## Ni2AuGa4 (space group I4/mmm)
ML-r2SCAN meta-GGA results
best-axis ρλ: 9.6 ×10⁻¹⁶ Ω m²

## Co2NiRh (space group I-4m2)
ML-r2SCAN meta-GGA results
best-axis ρλ: 7.4 ×10⁻¹⁶ Ω m²